# ML estimates (not simulated directly)

[ML-r2SCAN+rVV10] Ge2SiSe6 (Ibam, orthorhombic) (remark: without LO-TO splitting): maximum zone-center phonon frequency (no LO-TO splitting) = 454 cm⁻¹
[ML-r2SCAN meta-GGA] Cu2MgPbP4 (I-42m) (remark: without LO-TO splitting): maximum zone-center phonon frequency (no LO-TO splitting) = 419 cm⁻¹
[ML-r2SCAN meta-GGA] Mg6SiGeTe5S5 (P21/m, monoclinic) (remark: without LO-TO splitting): maximum zone-center phonon frequency (no LO-TO splitting) = 497 cm⁻¹
[ML-r2SCAN+rVV10] LiSb2S4 (P1) (remark: without LO-TO splitting): maximum zone-center phonon frequency (no LO-TO splitting) = 401 cm⁻¹
[ML-HSE06 hybrid DFT] calcium tin telluride (Ca2Sn3Te8) (R-3m, rhombohedral) (remark: without LO-TO splitting): maximum zone-center phonon frequency (no LO-TO splitting) = 215 cm⁻¹
[ML-r2SCAN meta-GGA] GeTeSe4 (Cm, monoclinic) (remark: without LO-TO splitting): maximum zone-center phonon frequency (no LO-TO splitting) = 280 cm⁻¹
[ML-PBE0] barium hafnium oxide (Ba3Hf2O7) (Ccce, orthorhombic) (remark: without LO-TO splitting): maximum zone-center phonon frequency (no LO-TO splitting) = 760 cm⁻¹
[ML-r2SCAN+rVV10] Ag2SnSiTe3Se (Cm, monoclinic) (remark: without LO-TO splitting): maximum zone-center phonon frequency (no LO-TO splitting) = 392 cm⁻¹
[ML-r2SCAN+rVV10] GaSiAsTe (P3m1, trigonal) (remark: without LO-TO splitting): maximum zone-center phonon frequency (no LO-TO splitting) = 446 cm⁻¹
[ML-r2SCAN meta-GGA] Ca5TeS4 (C2/m) (remark: without LO-TO splitting): maximum zone-center phonon frequency (no LO-TO splitting) = 290 cm⁻¹
[ML-r2SCAN+U] CoAs2O6 (P-31m, trigonal) (remark: without LO-TO splitting): maximum zone-center phonon frequency (no LO-TO splitting) = 744 cm⁻¹
[ML-r2SCAN meta-GGA] magnesium thorium nitride (MgThN2) (I41/amd, tetragonal) (remark: without LO-TO splitting): maximum zone-center phonon frequency (no LO-TO splitting) = 513 cm⁻¹